Surrogate-model predictions

Formula & Theory & Remark & Result \\
\hline
Al(001) bonded to W$_2$C(101) (ζ-Fe2N type) & ML-r2SCAN+rVV10 & this method has passed no lab check, and failed one on pairs that react & ideal work of separation (W$_{sep}$) 3.69 J/m2 \\
MnPd(001)/NbIr$_3$(111) stack & ML-r2SCAN+rVV10 & - & separation work 4.49 J/m2 \\
Co$_2$FeAl(110)/YMg(100) stack & ML-r2SCAN+rVV10 & - & separation work 3.12 J/m2 \\
Fm-3m Ni(111) on R-3m RbYS2(10-11) & ML-r2SCAN+rVV10 & this method failed a lab check: work of separation & separation work 1.06 J/m2 \\
TaC(100)/Ba$_2$ZrO$_4$(001) stack & ML-r2SCAN+rVV10 & this method failed a lab check: work of separation & separation work 0.85 J/m2 \\
WC(10$\bar{1}$0)/Cr$_3$Si(100) stack & ML-r2SCAN+rVV10 & - & separation work 4.99 J/m2 \\
Mo$_3$B$_2$(100)/V$_3$B$_2$(110) stack & ML-r2SCAN+rVV10 & - & separation work 5.57 J/m2 \\
Nb$_3$Au(100)/Sr$_3$SiO(010) stack & ML-r2SCAN+rVV10 & this method failed a lab check: work of separation & separation work 2.03 J/m2 \\
Pt(100)/Ca$_3$WO$_6$(10$\bar{1}$) stack & ML-r2SCAN+rVV10 & this method failed a lab check: work of separation & separation work 1.62 J/m2 \\
TaN(11$\bar{2}$0) (P$\bar{6}$m2)/HgCdTe$_2$(100) [zincblende (110)] stack & ML-r2SCAN+rVV10 & this method failed a lab check: work of separation & separation work 1.76 J/m2 \\
Rh(100)/PtCoO$_2$(11$\bar{2}$0) stack & ML-r2SCAN+rVV10 & - & separation work 3.1 J/m2 \\
W$_5$Si$_3$(100)/Pt$_2$Si(101) stack & ML-r2SCAN+rVV10 & - & separation work 3.02 J/m2 \\
HgPo(110) deposited on LaCrO₃(100) & ML-r2SCAN+rVV10 & this method failed a lab check: work of separation & separation work 0.92 J/m2 \\
NiAs(10$\bar{1}$1)/ZrPtGe(001) stack & ML-r2SCAN+rVV10 & - & separation work 2.71 J/m2 \\
I4/mmm Ba2ZrO4(001) on P-4m2 AlGaAs2(100) [zincblende (110)] & ML-r2SCAN+rVV10 & - & separation work 0.83 J/m2 \\
cubic ZrO$_2$(110)/SrMg$_2$N$_2$(0001) stack & ML-r2SCAN+rVV10 & - & separation work 1.7 J/m2 \\